Output of a DFT surrogate for real and hypothetical materials (not calculations).

Calculations on C₂La₂Zr (R3̄m, #166) with ML-DFT-r2SCAN yield an energy of the lowest plasmon mode of 11.9 eV.